At the ML-r2SCAN+U+rVV10 level, Hg2VWO6 (#1) shows a magnetic moment of 0.000 μB per atom.
According to ML-r2SCAN+rVV10, BiAuO2 (#11) has a highest phonon frequency of 635 cm-1.
At the ML-r2SCAN meta-GGA level, YbAl2Si2O8 (#165) shows an estimated band gap with spin-orbit coupling of 0.02 eV.
At the ML-r2SCAN+rVV10 shifted to the HSE06 gap level, S14H14W2O3 (#2) shows a birefringence at 589 nm of 0.202.